Predictions of a model fitted to DFT for known or invented materials.

Crystal; Symmetry; Case; Theory; Remark; Transition level above valence band (+1/0) [eV]
C14H13N5O5; P-1; Cl on O's site; ML-r²SCAN+rVV10 with HSE06 band edges; further charges may be stable; 0.90